According to ML-r2SCAN, Ga2ZnAl11Sc5 [P3m1] has a formation energy of -0.44 eV per atom.